Crystal & Symmetry & Case & Functional & Remark & VBM depth below vacuum [eV] \\
\hline
Ca1 Ni1 O2 & No. 166 & (0001)-oriented surface & ML-r²SCAN+U & - & 3.88 \\
Bi6O8S & C2/m & (100) surface & ML-r2SCAN & - & 4.70 \\
BaBi2Se2F4 & I4/mmm & (001) surface & ML-r2SCAN & - & 6.09 \\
Ca2 In1 N4 Ta1 & No. 7 & (010)-oriented surface & ML-r2SCAN & - & 3.74 \\
Ga4 S3 Se5 Zn2 & No. 4 & (100)-oriented surface & ML-r2SCAN & - & 6.25 \\
Ca2SiS4 & I-42d & (110) surface & ML-r2SCAN & - & 6.07 \\
Nb3 O6 Rb1 & No. 148 & (0001)-oriented surface & ML-r²SCAN+rVV10 & - & 2.09 \\
Ca2 O3 Sr1 & No. 71 & (001)-oriented surface & ML-r2SCAN & - & 3.93 \\
C3 N6 Tl2 & No. 167 & (10-10)-oriented surface & ML-r2SCAN & - & 6.39 \\
Br6 Pb1 Rb2 Sr1 & No. 225 & (111)-oriented surface & ML-r2SCAN & - & 6.17 \\
NH4CaBr3 & Pmc21 & (010) surface & ML-r2SCAN & - & 7.04 \\
I3 Tb1 & No. 148 & (0001)-oriented surface & ML-r²SCAN+rVV10 & 4f levels left out & 6.80 \\
Cd1 S6 Sb2 & No. 150 & (30-32)-oriented surface & ML-r2SCAN & - & 5.98 \\
silica & No. 205 & (201)-oriented surface & ML-r2SCAN & - & 7.56 \\
CaYCoN2 & Pnma & (210) surface & ML-r2SCAN & - & 3.11 \\
TlAlS3 & C2/c & (110) surface & ML-r2SCAN & - & 6.11 \\